# Estimates from a network trained on simulations

film of AuGa on AlGaAs2 (110) by ML-DFT (r2SCAN) -> specific interfacial energy 0.75 J/m²
film of OsB2 on InGaP2 (110) by ML-DFT (r2SCAN) -> specific interfacial energy 1.45 J/m²